# Estimates from a network trained on simulations (not simulated directly)

Calculations on IrGe(001) covered by ErAs(100) with ML-r²SCAN+rVV10 (remark: this method failed a lab check) yield a work of separation of 1.6 J/m².
Calculations on β-Al1.5In0.25Ga0.25O3/β-Al0.75In0.25GaO3 on β-Al0.5Ga1.5O3(001) with an ML model of a dielectric-dependent hybrid+SOC (remark: this method failed a lab check) yield an electron barrier from the first layer into the second of -0.5 eV.
Calculations on the Cr(110)–1L PtSe2 interface with ML-r²SCAN+rVV10 with HSE06 band edges (remark: this method failed a lab check) yield an electron barrier of 1.2 eV.
With ML-r²SCAN+rVV10, we obtain for amorphous P17Te77Se6 (remark: a learned potential made the glass) a formation energy of 0.1 eV/atom.